LiNa(BF₄)₂ (space group P3̄m1) was studied in ML-r2SCAN, where its electron effective mass m* equals 0.7 m0. amorphous Al62W21P17 oxide was studied in ML-r2SCAN+rVV10 (remark: a learned potential made the glass), where its formation energy equals -2.8 eV atom⁻¹. the Si–a-Hf₀.₉B₀.₁O₁.₉₅ interface was studied in ML-r2SCAN with hybrid band edges (remark: a learned potential made the glass; this method failed a lab check), where its conduction band offset (insulator relative to the semiconductor) equals 1.6 eV. Ni₂Ti₃O₈ (space group P4₃32) was studied in ML-HSEsol, where its predicted Eg equals 3.9 eV.